Approximate values from a learned model for materials that may not exist (not calculations)

compound	symmetry	functional	result
Dy3Rh2Zn3	P-62m	ML-DFT-r2SCAN	formation energy per atom -0.6 eV/atom
AuPt4Al3Ca2	R3m, No. 160	ML-DFT-r2SCAN	estimated bandgap 0.0 eV